Machine-learning estimates, not calculations

Calculations on Na on Al's site next to interstitial H in α-Al2O3 with estimated HSE06 (remark: shallow levels aren't counted) yield a thermodynamic charge transition level (+2/+1) from the valence band of 0.28 eV.
With estimated HSE06, we obtain for the 1NN complex of the Fe_Ga substitutional defect with Ti at a site normally held by Ga in β-Ga2O3 (remark: shallow levels aren't counted) an energy of the +1/0 transition above the valence band top of 3.28 eV.
With ML-estimated r2SCAN, we obtain for the Zr interstitial in charge state +2 in BAs in F-43m (zinc-blende) a migration barrier of 2.52 eV.
With surrogate HSE06, we obtain for Ta interstitial carrying total charge +5 in TiO2 in P42/mnm (rutile) a long-range migration barrier of 1.35 eV.
Calculations on a Be atom occupying a Zr site paired with a Ta_Hf substitution in HfZrO4 in Pc (an ordered alloy) with ML-predicted HSE06 yield a pair binding energy at total charge -1 of 0.63 eV.
Calculations on diffusing As interstitials [+5] in Y3Al5O12 in Ia-3d (garnet) with ML-estimated r2SCAN yield a long-range migration barrier of 1.6 eV.
With ML-estimated HSE06, we obtain for the Ag_Si-Ga_C pair in 4H-SiC a binding energy (positive if they attract) (Ag_Si(-1) + Ga_C(0) → Ag_Si–Ga_C(-1)) of 1.61 eV.
Calculations on the 1NN complex of one Cr atom in an interstitial position with S on the Si sublattice in diamond cubic Si in Fd-3m with estimated HSE06 yield a binding energy of the neutral pair of 1.4 eV.
Calculations on the N interstitial in the first coordination shell of one Mn atom in an interstitial position in m-HfO2 with ML-HSE06 (remark: shallow levels aren't counted) yield a thermodynamic +4/+3 level above the valence band of 1.37 eV.
Calculations on one S atom in place of a host O atom as a nearest neighbour of one Mn atom in an interstitial position in B4 ZnO with ML-estimated HSE06 yield a complex binding energy for total charge +4 of 0.05 eV.
With ML-estimated HSE06, we obtain for a single As atom replacing Se immediately neighbouring substitutional Al on the W site in 2H-WSe2 (remark: shallow levels aren't counted) a position of the -2/-3 level above the VBM of 1.06 eV.
Calculations on B on Ca's site next to Ba on Ca's site in fluorite CaF2 with ML-HSE06 (remark: shallow levels aren't counted) yield a +1/-1 thermodynamic level below the CBM of 1.89 eV.
With surrogate HSE06, we obtain for B on Ga's site next to interstitial vanadium (V, which isn't a vacancy) in wurtzite GaN in P63mc an E_bind for (B_Ga-vanadiumᵢ)⁺ from B_Ga⁰ + vanadiumᵢ⁺ (positive = bound) of 1.41 eV.
Calculations on Nb on Ga's site next to interstitial F in zinc-blende GaAs in F-43m with ML-predicted HSE06 yield a neutral complex dissociation energy of 1.22 eV.
With ML-HSE06, we obtain for vacancy-assisted Zr on C sites (with V_C) in the +2 charge state in C in Fd-3m (diamond-cubic) an energy barrier for diffusion (excluding formation) of 9.42 eV.
With ML-HSE06, we obtain for lanthanum substituting for indium paired with zinc replacing an indium atom in bixbyite In2O3 in Ia-3 (remark: shallow levels aren't counted) a +1/0 level, VBM-referenced of 0.69 eV.
With ML-estimated HSE06, we obtain for one Cl atom in place of a host Te atom adjacent to the Si-on-Te substitution in zinc-blende CdTe a binding energy (positive if they attract) (Cl_Te(+1) + Si_Te(-2) → Cl_Te–Si_Te(-1)) of 0.65 eV.
Calculations on the As_O-V_Si pair in α-quartz SiO2 with ML-HSE06 (remark: shallow levels aren't counted) yield an energy of the -1/-3 transition below the conduction band bottom of 1.78 eV.
Calculations on S on O's site next to interstitial Ni in HfSiO4 in I41/amd with ML-predicted HSE06 (remark: shallow levels aren't counted) yield a ε(+4/+3) above the valence band maximum of 0.5 eV.
With ML-predicted HSE, we obtain for interstitial Cu next to interstitial vanadium (V, which isn't a vacancy) in tetragonal SrTiO3 in I4/mcm an E_bind for Cuᵢ⁺³ + vanadiumᵢ⁺³ -> (Cuᵢ–vanadiumᵢ)⁺⁶ (isolated defects minus complex) of -0.09 eV.
With estimated HSE06, we obtain for the Sc_La-W_La pair in A-La2O3 a binding energy with pair and constituents neutral of 0.21 eV.
Calculations on one C atom in place of a host Zr atom adjacent to one C atom in place of a host O atom in monoclinic ZrO2 with ML-predicted HSE06 yield a binding energy (positive if they attract) (C_O(+2) + C_Zr(0) → C_O–C_Zr(+2)) of 4.53 eV.
Calculations on substitutional Se on the N sublattice next to a K interstitial in cubic BN with surrogate HSE06 (remark: shallow levels aren't counted) yield a transition level above valence band (+2/0) of 4.69 eV.
With surrogate HSE06, we obtain for a complex of a single Co interstitial and C occupying one O site at nearest-neighbour separation in orthorhombic Si2N2O (remark: shallow levels aren't counted) a transition level above valence band (-1/-3) of 6.5 eV.
Calculations on Zn on the N site paired with a N vacancy in TiN (rock-salt) with estimated r2SCAN yield an activation energy for migration of 3.37 eV.
Calculations on W at a Cu site beside Ta replacing a Cu atom in cuprite (Cu2O) with ML-predicted HSE06 yield a binding energy (positive if they attract) (Ta_Cu(+1) + W_Cu(0) → Ta_Cu–W_Cu(+1)) of 0.69 eV.
Calculations on a complex of a K_Ga substitution and tungsten substituting for gallium in crystalline InGaZnO4, with Ga and Zn ordered in rows with surrogate HSE06 yield an energy lowering upon pairing, K_Ga(-2) + W_Ga(+2) → K_Ga–W_Ga(0) of 1.48 eV.
With surrogate HSE06, we obtain for a complex of hafnium substituting for zirconium and phosphorus substituting for silicon in ZrSiO4 in I41/amd (remark: shallow levels aren't counted) a -1/-2 thermodynamic level (from VBM) of 6.27 eV.